Crystal; Space group; Functional; Remark; Result
HgSc2N; Cmcm, orthorhombic; ML-r2SCAN, quasi-harmonic to first order; -; r²SCAN orientation-averaged coefficient of linear thermal expansion at 300 K 10.9 ppm/°C
amorphous chromium-gallium-boron (59 at.% Cr, 6 at.% Ga and 35 at.% B); -; ML-DFT (r2SCAN); a learned potential made the glass; formation energy E_f 0.10 eV per atom
Ag2NaCrF6; Fm-3m; ML-r2SCAN+U; -; B0 70 GPa
amorphous Ta-Hf-O (cation ratio Ta:Hf = 69:31); -; ML-r2SCAN+rVV10; a learned potential made the glass; density 8.10 g cm⁻³